Rough figures, taken from calculations and perturbed at random

When Zr migration by the vacancy mechanism in HfO2 (space group Pca21) (polar orthorhombic, on Hf's site, paired with a vacancy of Hf, charge -4) is calculated with approximate r2SCAN (remark: The r2SCAN search in 96 sites also met a path whose top is at only about 2.3 eV), the hopping barrier for long-range diffusion (within the (0 1 0) plane) is 3.33 eV.